A fitted model's guesses for materials that may not exist (not calculations).

We ran ML-r2SCAN meta-GGA on Va(Co)⁰ in orthorhombic Co₃SiSnRu₆Rh₂ [Pmmm] (cobalt chemical potential at its upper limit) and found that its formation enthalpy is 1.2 eV.
When amorphous Ta51Al38Si8Ti3 oxide is calculated with ML-r2SCAN meta-GGA (remark: a learned potential made the glass), the estimated gap with tail states is 3.6 eV.
We ran ML-r2SCAN with HSE06 band edges on Zr(La) in double perovskite La₂MgGeO₆ (remark: further charges may be stable) and found that its (1+/0) charge transition level above the VBM is 5.0 eV.
We ran ML-r2SCAN meta-GGA on Mn3ZnInIr5 [Pmmn] and found that its estimated E_gap is 0.0 eV.
We ran ML-r2SCAN meta-GGA on orthorhombic Ni₃Ga₂Ge [P2₁2₁2₁] and found that its plasma energy ħω_p is 3.6 eV.
When monoclinic Ag₃TaO₄ [C2/c] is calculated with ML-HSE06 hybrid DFT, the estimated E_gap is 2.2 eV.
When the (201) surface plane of orthorhombic BaGdFe₂O₅ [Pmma] (from the bulk band edges) is calculated with ML-r2SCAN+U, the VBM depth below vacuum is 3.7 eV.
We ran ML-HSE06 hybrid DFT on orthorhombic KCuSnTe₂S [Ibam] and found that its estimated E_gap is 1.1 eV.